A fitted model's guesses for possibly hypothetical materials (not calculations).

Calculations on the (1 5 1) facet of Nb1 P3 Ti1 (Cmcm) with ML-r2SCAN yield a surface formation energy of 1.25 J/m².